AlxGa1−xSb (x = 0.75)–CdSe heterointerface grown on GaSb(001) by ML-HSE06 + spin-orbit coupling (remark: this method failed a lab check) → conduction band offset of CdSe with respect to Al0.75Ga0.25Sb -1.23 eV
orthorhombic GaTeBr (space group #58), Te antisite on the Br site by ML-r2SCAN+rVV10 with HSE06 band edges (remark: further charges may be stable) → (0/-1) defect level above the top of the valence band 1.47 eV
tetragonal Bi2Mg4FrSb (space group #123), (201)-oriented surface, from the bulk band edges by ML-r2SCAN+rVV10 → ionization energy 3.96 eV
tetragonal Cu5Mg2As2 (space group #123), (102)-oriented surface by ML-DFT (PBEsol) → work function φ 4.30 eV
tetragonal Hf2YPO8 (space group #121) by ML-GW (G0W0@r2SCAN) → estimated E_gap 7.13 eV
Cd3MnS4 (space group I-42m) by ML-r2SCAN meta-GGA → B0 62 GPa
PbHfO3/SrZrO3 on Ba0.5Ca0.5HfO3(001) by an ML model of a dielectric-dependent hybrid + spin-orbit coupling (remark: this method failed a lab check) → valence band offset of PbHfO3 with respect to SrZrO3 1.23 eV
Sc(0001)/NaCl(001) by ML-r2SCAN+rVV10 with HSE06 band edges → ΦBn 1.24 eV
monoclinic Zr3Si2O2 (space group #15), (21-1)-oriented surface by ML-r2SCAN+rVV10 → work function φ 3.89 eV
BaSnO3–AgNbO3 heterointerface grown on KTaO3(001) by an ML model of a dielectric-dependent hybrid + spin-orbit coupling (remark: this method failed a lab check) → conduction band offset of AgNbO3 with respect to BaSnO3 -0.19 eV
triclinic TaSc7B24O48 (space group #1), (001)-oriented surface, from the bulk band edges by ML-HSE06 hybrid DFT → ionization energy 4.77 eV
orthorhombic Bi2O5Se (space group #39), Pb substitutional on Bi, at the allowed chemical potentials that minimize its formation energy by ML-r2SCAN+rVV10 with HSE06 band edges (remark: further charges may be stable) → E_form (EF at midgap) 0.04 eV
Hg11I2O18 (space group P-3), (0001) surface by ML-r2SCAN meta-GGA → ionization energy 6.65 eV
orthorhombic SbB3O6 (space group #36) by ML-r2SCAN meta-GGA → electronic part of the relative permittivity (εel) 3.56
orthorhombic RhCo6Nb6Mn4 (space group #63) by ML-r2SCAN meta-GGA → ħω_p 2.11 eV
orthorhombic ordered Na0.5Li1.5NiGeS2 (space group #29), (120)-oriented surface by ML-r2SCAN+rVV10 → surface energy γ 0.66 J/m2
orthorhombic PaRb3O4 (space group #65) by ML-r2SCAN+rVV10 → effective mass of a hole (m*h) 2.05 mₑ
amorphous Ti–P–Se (11 at.% Ti, 8 at.% P and 81 at.% Se) by ML-r2SCAN meta-GGA (remark: a learned potential made the glass) → static dielectric constant ε0 11.2
rhombohedral sodium antimony hexafluoride (NaSbF6) (space group #148), (11-23)-oriented surface, from the bulk band edges by ML-r2SCAN meta-GGA → ionization energy 10.76 eV
monoclinic Ca3GeRh6O14 (space group #8) by ML-r2SCANh → estimated E_gap 2.27 eV
orthorhombic PuZnKTe3 (space group #63) by ML-r2SCAN+rVV10 → average electron effective mass 7.4 mₑ
SrTiAl9Ga3Ag2 (space group Pmc21) by ML-r2SCAN meta-GGA → ħω_p 3.69 eV
cubic Co9Ga2Zr6La (space group #215) by ML-DFT (PBEsol) → shear modulus 54 GPa
LiBr(110) (Fm-3m)/RbNdS2(0001) (R-3m) interface by ML-r2SCAN+rVV10 (remark: this method failed a lab check) → ideal work of separation 0.17 J/m2